Values estimated by a neural network for materials that may not exist (not first-principles results).

We ran ML-r2SCAN meta-GGA on the B–Ni exchange defect in TiNi$_2$B$_2$C (I4/mmm, tetragonal) (charge: 0) and found that its antisite pair formation energy (nearby sites) is 2.51 eV. When C on P's site in Al2AsP (P-4m2) (in the growth that favours it most) is calculated with ML-r2SCAN with HSE06 band edges (remark: further charges may be stable), the formation energy with the Fermi level at midgap is 1.25 eV. We ran ML-r2SCAN+U+rVV10 on CsFe2Cl5 (Cmcm) and found that its electron effective mass is 18.4 m₀. We ran ML-r2SCAN meta-GGA on the (010) surface of Ti2NbO5 (P-1) and found that its surface energy is 1.16 J/m^2.